Within ML-r2SCAN shifted to the HSE06 gap+SOC, In3Ga2Ag5Ge5S20 (P-1) is found to have a refractive index in the long-wavelength limit of 2.45.
K2SbAsSe6 (P21) was studied in ML-r2SCAN+rVV10 shifted to the HSE06 gap, where its refractive index in the long-wavelength limit equals 2.62.
Within ML-r2SCAN shifted to the HSE06 gap, F6HgKSc (P312) is found to have a refractive index in the long-wavelength limit of 1.478.
Within ML-r2SCAN shifted to the HSE06 gap, Mg4O5Zn (I4) is found to have a refractive index in the long-wavelength limit of 1.76.
Within ML-r2SCAN+U shifted to the HSE06 gap, CuF5Sr (P212121) is found to have a refractive index in the long-wavelength limit of 1.66.
Cs2O7Pu2 (C2/c) was studied in ML-r2SCAN shifted to the HSE06 gap, where its refractive index in the long-wavelength limit equals 2.10.
Cl2La (P63/mmc) was studied in ML-r2SCAN+rVV10 shifted to the HSE06 gap, where its refractive index in the long-wavelength limit equals 2.40.
Within ML-r2SCAN+rVV10 shifted to the HSE06 gap, As2K4O8Pd (P-1) is found to have a refractive index in the long-wavelength limit of 1.68.
In2TeH15C9N2O10 (P21) was studied in ML-r2SCAN+rVV10 shifted to the HSE06 gap, where its refractive index in the long-wavelength limit equals 1.74.
Within ML-r2SCAN+rVV10 shifted to the HSE06 gap, C2H8AuClN4S2 (C2/c) is found to have a refractive index in the long-wavelength limit of 1.92.
GaPS2Zn2 (Cmc21) was studied in ML-r2SCAN+rVV10 shifted to the HSE06 gap, where its refractive index in the long-wavelength limit equals 2.52.
C6H15ClN4O2 (P1) was studied in ML-r2SCAN+rVV10 shifted to the HSE06 gap, where its refractive index in the long-wavelength limit equals 1.61.
NaAsSe3 (P21) was studied in ML-r2SCAN+rVV10 shifted to the HSE06 gap, where its refractive index in the long-wavelength limit equals 2.70.
Within ML-r2SCAN+rVV10 shifted to the HSE06 gap, TlGe2 (P21/c) is found to have a refractive index in the long-wavelength limit of 4.54.
Within ML-r2SCAN shifted to the HSE06 gap+SOC, AcThH10C10N5O4 (P-1) is found to have a refractive index in the long-wavelength limit of 1.78.
Within ML-r2SCAN+rVV10 shifted to the HSE06 gap, La2NSb (P2/c) is found to have a refractive index in the long-wavelength limit of 3.57.
Within ML-r2SCAN+rVV10 shifted to the HSE06 gap, Cl4I2InTl2Y (P-1) is found to have a refractive index in the long-wavelength limit of 2.11.
Within ML-r2SCAN shifted to the HSE06 gap, Ba2La2MgPd3O12 (R-3m) is found to have a refractive index in the long-wavelength limit of 2.42.
Within ML-r2SCAN+rVV10 shifted to the HSE06 gap, CsI4Tl (P21/c) is found to have a refractive index in the long-wavelength limit of 2.18.
Within ML-r2SCAN+U shifted to the HSE06 gap, Mg3Ni3O4Te2 (Fd-3m) is found to have a refractive index in the long-wavelength limit of 2.74.
Within ML-r2SCAN shifted to the HSE06 gap, KY(SO4)2 (P-1) is found to have a refractive index in the long-wavelength limit of 1.63.
As4GeMn2O16Ti (Pmn21) was studied in ML-r2SCAN+U shifted to the HSE06 gap, where its refractive index in the long-wavelength limit equals 1.95.
Within ML-r2SCAN shifted to the HSE06 gap, Er2OSeF2 (P63/m) is found to have a refractive index in the long-wavelength limit of 2.11.
Within ML-r2SCAN+rVV10 shifted to the HSE06 gap, AlAsSSe3 (P1) is found to have a refractive index in the long-wavelength limit of 2.57.